Estimates from a network trained on simulations for real and hypothetical materials:

At the ML-r2SCAN+U level, Ba2O5U (C2/c, No. 15) shows a modulus of rigidity of 34.2 GPa.

At the ML-r2SCAN level, ordered Cs2.5Rb1.5SrAu5 (Fm-3m, No. 225) shows a modulus of rigidity of 8.7 GPa.

According to ML-r2SCAN, Nb2RhTi (P4mm, No. 99) has a modulus of rigidity of 59 GPa.

At the ML-r2SCAN+rVV10 level, Al2O14Si4Sr3 (P-1, No. 2) shows a modulus of rigidity of 48.5 GPa.

According to ML-r2SCAN, Hf3O8Th (R-3m, No. 166) has a modulus of rigidity of 87 GPa.

At the ML-PBEsol level, HgRuTa4 (P4/mmm, No. 123) shows a modulus of rigidity of 70 GPa.

According to ML-r2SCAN, Au5ScY4 (P4/mmm, No. 123) has a modulus of rigidity of 35.3 GPa.

At the ML-r2SCAN level, Cu7La6CoTe12 (R-3) shows a modulus of rigidity of 25.6 GPa.

At the ML-r2SCAN level, CrNi3S4 (P-43m, No. 215) shows a modulus of rigidity of 26.2 GPa.

According to ML-r2SCAN, AsRh3Ti12 (Fm-3, No. 202) has a modulus of rigidity of 34.1 GPa.

At the ML-r2SCAN level, AsBa3P2 (P-62m, No. 189) shows a modulus of rigidity of 19.1 GPa.

According to ML-r2SCAN, ZrTa2SnC2 (R-3m) has a modulus of rigidity of 104 GPa.

According to ML-r2SCAN, AlSr12Zn6 (Im-3, No. 204) has a modulus of rigidity of 10.5 GPa.

At the ML-r2SCAN level, CsAg3O2 (C2/m) shows a modulus of rigidity of 9.1 GPa.

According to ML-r2SCAN, In5Pd3Ti2 (Ibam, No. 72) has a modulus of rigidity of 36.6 GPa.

At the ML-r2SCAN+rVV10 level, CsSn2CN3H6Br6 (R3, No. 146) shows a modulus of rigidity of 5.7 GPa.